Zn2GaPN4 in Pmn21, N on Ga's site, in the growth that favours it most / ML-r²SCAN with HSE06 band edges (remark: further charges may be stable) / formation energy with Fermi level at valence band top (charge -1): 10.1 eV
Mn6Co3Ge2Ru3N13 in Imm2, no. 44 / ML-r2SCAN meta-GGA / permittivity at 633 nm (ε1): 4
YCuGe2 in P21/m, no. 11 / ML-r2SCAN meta-GGA / sunlight absorbed by an opaque piece: 41 %
NiPtO2 in R-3m, no. 166 / ML-r²SCAN+U / magnetisation: 0.24 T
Cr5Ti4Ni in P4/mmm, no. 123 / ML-r2SCAN meta-GGA / elastic constant (C66): 58 GPa
AgSnPS5 in P-1, no. 2 / ML-r²SCAN+rVV10 / minimum lattice thermal conductivity: 0.46 W/(m K)
Mo3Zn2 in P42/mnm, no. 136 / ML-r2SCAN meta-GGA / lowest plasma frequency: 2.3 eV
Pr2MgCo3Si5Ge2 in P1, no. 1 / ML-r2SCAN meta-GGA / resistivity times mean free path: 25 ×10⁻¹⁶ Ω m²
Na3Ca2NpS6 in C2/m, no. 12 / ML-r²SCAN shifted to the HSE06 gap / direct absorption at 589 nm: 0 per μm
MgNi4S5 in P63/mmc / ML-r²SCAN + SOC / valence spin splitting: 0.0 meV
Y2NiO4 in P42/ncm, no. 138, calculated at 300 K / ML-r²SCAN+U / isochoric heat capacity: 2.7 MJ/(m³ K)
Ca2SnO4 in Pbam, no. 55 / ML-r²SCAN+rVV10 / Young's modulus: 184 GPa